{"compound": "monolayer h-BN/ZrC(100)", "method": "ML-r2SCAN+rVV10 with HSE06 band edges", "remark": "this method failed a lab check", "n-type barrier height [eV]": 2.40}
{"compound": "monolayer SnSe2/Au(111)", "method": "ML-r2SCAN+rVV10 with HSE06 band edges", "remark": "this method failed a lab check", "n-type barrier height [eV]": 0.04}
{"compound": "monolayer HfSe2/Tl(10-10)", "method": "ML-r2SCAN+rVV10 with HSE06 band edges", "remark": "this method failed a lab check", "n-type barrier height [eV]": 0.18}
{"compound": "monolayer Bi2Se3/Sb(01-12)", "method": "ML-r2SCAN+rVV10 with HSE06 band edges", "remark": "this method failed a lab check", "n-type barrier height [eV]": -0.73}
{"compound": "monolayer α-In2Se3 (octahedral In down)/Ir(111)", "method": "ML-r2SCAN+rVV10 with HSE06 band edges", "remark": "this method failed a lab check", "n-type barrier height [eV]": -0.28}
{"compound": "monolayer SnSe2/ZrSiS", "method": "ML-r2SCAN+rVV10 with HSE06 band edges", "remark": "this method failed a lab check", "n-type barrier height [eV]": 0.21}
{"compound": "monolayer MoSi2N4/MoSi2(110)", "method": "ML-r2SCAN+rVV10 with HSE06 band edges", "remark": "this method failed a lab check", "n-type barrier height [eV]": 0.24}
{"compound": "monolayer Sb2Te3/HfN(100)", "method": "ML-r2SCAN+rVV10 with HSE06 band edges", "remark": "this method failed a lab check", "n-type barrier height [eV]": -0.41}